Surrogate-model predictions

Ba(110) on TiAl-ended Ti3AlN(111) (antiperovskite structure) was studied in ML-estimated r²SCAN+rVV10 (remark: this method has passed no lab check, and failed one on pairs that react), where its work of separation equals 1.73 J/m².